- Zr₁₂As₁₃ (R3̄m, no. 166): ML-r2SCAN plasma frequency 3.20 eV